* CuPd(110)–Ta2Si(112) interface: ML-r²SCAN+rVV10 (remark: this method failed a lab check) work of separation (WoS) 4.12 J/m2
* Ga(010)–TaN-ended Ta2N(11−21) interface: ML-r²SCAN+rVV10 (remark: this method failed a lab check) work of separation (WoS) 2.77 J/m2